Approximate values from a learned model for possibly hypothetical materials (not simulated directly)

Compound & Symmetry & Method & mh [mₑ] \\
\hline
Ti2Mn2O7 & No. 12 & ML-r²SCAN+U & 2.15 \\
LaSi2AgMo2O12 & No. 144 & ML-DFT (r2SCAN) & 14.3 \\
hydrogen silsesquioxane & No. 160 & ML-DFT (r2SCAN) & 4.2 \\
Si13H14N4O3S & No. 2 & ML-r²SCAN+rVV10 & 5.0 \\
AcNdK2S4 & No. 10 & ML-r²SCAN+rVV10 & 1.33 \\
Na3MoO4(IO3) & P-1 & ML-DFT (r2SCAN) & 15.8 \\
Tl4Cs2O7 & No. 162 & ML-DFT (r2SCAN) & 2.60 \\
C7O6FN5Mg & P21/c & ML-r²SCAN+rVV10 & 10.9 \\